ordered Na0.8Li0.2F (space group R-3m, no. 166) was studied in ML-r2SCAN+SOC, where its band gap Eg including spin-orbit coupling (r2SCAN) equals 7.48 eV.

Li2BeGeS4 (space group I-4, no. 82) was studied in ML-r2SCAN+SOC, where its band gap Eg including spin-orbit coupling (r2SCAN) equals 3.06 eV.

RbYPbCl6 (space group P312, no. 149) was studied in ML-r2SCAN+SOC, where its band gap Eg including spin-orbit coupling (r2SCAN) equals 4.15 eV.

LiTaTe2 (space group P6_3/mmc, no. 194) was studied in ML-r2SCAN+SOC, where its band gap Eg including spin-orbit coupling (r2SCAN) equals 0.58 eV.